These calculated values have been blurred a little, so none is exact.

The activation energy of diffusion that approximate r2SCAN assigns to In migration by the vacancy mechanism in Ir (Fm-3m, fcc, on Ir's site, paired with a vacancy of Ir) is 4.63 eV.
If approximate r2SCAN is used for Zn migration by the vacancy mechanism in Cu (Fm-3m, fcc, on Cu's site, paired with a vacancy of Cu), the resulting activation energy of diffusion is 1.90 eV.
With approximate r2SCAN, the activation energy of diffusion for diffusion of the Mg_{Ir}-Va_{Ir} complex in iridium is about 4.6 eV.
Next is diffusion of the Ti_{Rh}-Va_{Rh} complex in rhodium metal, where approximate r2SCAN puts the activation energy of diffusion at 4.05 eV.
In the approximate r2SCAN description of Ti migration by the vacancy mechanism in Ir (Fm-3m, fcc, on Ir's site, paired with a vacancy of Ir), the activation energy of diffusion is 4.70 eV.
If you need the activation energy of diffusion for diffusion of the Si_{Cu}-Va_{Cu} complex in copper, approximate r2SCAN gives about 1.76 eV.
Estimated activation energy of diffusion for vacancy-mediated vanadium diffusion on the Ta sublattice in bcc tantalum metal (No. 229) (approximate r2SCAN): about 3.85 eV.
Density functional theory with approximate r2SCAN puts the activation energy of diffusion for diffusion of the Sn_{Ni}-Va_{Ni} complex in nickel at about 2.1 eV.
Next is diffusion of the Mg_{Cu}-Va_{Cu} complex in copper, where approximate r2SCAN puts the activation energy of diffusion at 2.11 eV.
For diffusion of the W_{Pt}-Va_{Pt} complex in platinum, the approximate r2SCAN activation energy of diffusion is about 2.85 eV.
For the activation energy of diffusion of Ti migration by the vacancy mechanism in Ni (Fm-3m, fcc, on Ni's site, paired with a vacancy of Ni), approximate r2SCAN yields about 2.55 eV.
As for diffusion of the Ni_{Ag}-Va_{Ag} complex in elemental silver, the activation energy of diffusion with approximate r2SCAN comes out at 1.8 eV.
For Re migration by the vacancy mechanism in Ti (P63/mmc, hcp, on Ti's site, paired with a vacancy of Ti), the approximate r2SCAN activation energy of diffusion is 3.4 eV.
Note on Ta migration by the vacancy mechanism in Ti (P63/mmc, hcp, on Ti's site, paired with a vacancy of Ti): activation energy of diffusion with approximate r2SCAN is about 2.30 eV.
Q: What is the approximate r2SCAN activation energy of diffusion for diffusion of the Si_{Ti}-Va_{Ti} complex in hcp titanium (No. 194)? A: about 3.0 eV.
Density functional theory with approximate r2SCAN puts the activation energy of diffusion for diffusion of the W_{Cu}-Va_{Cu} complex in copper at about 2.47 eV.
Q: What is the approximate r2SCAN activation energy of diffusion for diffusion of the Pd_{W}-Va_{W} complex in tungsten? A: about 4.68 eV.
Modelling diffusion of the Zn_{Cu}-Va_{Cu} complex in copper with approximate r2SCAN, one finds that the activation energy of diffusion is 1.75 eV.
